# Output of a DFT surrogate for materials that may not exist

We ran ML-r²SCAN+U on a (211)-oriented surface of Ce₂O₁₁Pb₂Zn₃ in No. 225 (from the bulk band edges) and found that its ionization energy is 6.5 eV.
We ran ML-HSE06 + spin-orbit coupling on Zn0.3125Cd0.6875Se/In0.6875Ga0.3125As on InP(001) (remark: this method failed a lab check) and found that its ΔEc (In₀.₆₈₇₅Ga₀.₃₁₂₅As relative to Zn₀.₃₁₂₅Cd₀.₆₈₇₅Se) is -0.2 eV.
We ran ML-r²SCAN on a neutral vacancy on the Pb sublattice (V_Pb) in O₇PbTi₃ in No. 11 (Pb-rich) and found that its E_f is 4.5 eV.
We ran ML-r²SCAN on a (211)-oriented surface of Co₄GeSiV₂ in No. 123 and found that its work function φ is 4.3 eV.